Wherever a method is named below, the value is a machine-learned estimate of what it would give, not a calculation or measurement. Some random noise has been added.

ML-predicted HSE06 incremental binding energy (separate cluster and interstitial minus the combined complex, all neutral) for a single Cu interstitial held at a vacancy with four As on neighbouring lattice sites in germanium: 2.8 eV.
For the N interstitial trapped by the vacancy-dopant cluster P4V in germanium, we find the ML-predicted HSE06 interstitial trapping energy (energy before capture minus energy after, neutral charge states throughout) to be about 1.6 eV.
For the dopant segregation energy (positive if the dopant prefers the semiconductor interior to every interface site) for an interstitial O atom at the interface of Si(111) with an overlayer of Nb3In (remark: an idealized interface), the ML-predicted r2SCAN value is -0.2 eV.
Next is interstitial Zr in the first coordination shell of an interstitial Ru atom in SiGe (F-43m), where ML-predicted HSE06 puts the defect binding energy (pair and separate parts all uncharged, positive means bound) at 0.8 eV.
According to ML-predicted HSE06, the pair binding energy (energy of the isolated neutral defects minus that of the neutral pair) for substitutional Zn on the Al site immediately neighbouring the Si-on-As substitution in zinc-blende AlAs equals 0.6 eV.
With exchange and correlation described by ML-predicted r2SCAN, the dopant segregation energy (positive if the dopant prefers the semiconductor interior to every interface site) for the ScGe (CrB type)/Ge(001) interface with Sb at a site normally held by Ge (remark: an idealized interface) is -1.01 eV.
When the TaCr2/Si(111) interface with the Ti interstitial (remark: an idealized interface) is treated with ML-predicted r2SCAN, the solute segregation energy (energy with the dopant at its preferred interface site less that with it in the semiconductor) is -2.41 eV.
